| compound | symmetry | system | method | remark | result |
|---|---|---|---|---|---|
| amorphous Hf21.9Al10.8Si5.8O41.9N19.7 | - | - | ML-DFT-r2SCAN | a learned potential made the glass | static dielectric constant ε_0 16.2 |
| Sb | #12 | dilute limit of Al doping | ML-r2SCAN+rVV10 | - | heat of solution ΔH_sol from the pure element 0.28 eV |
| amorphous La25.5Si14.4O46.3N13.8 | - | - | an ML model of a learned potential | - | ρ 5.28 g/cm^3 |
| LaYRhGe | #38 | - | ML-DFT-r2SCAN | - | ΔE_f -0.89 eV/atom |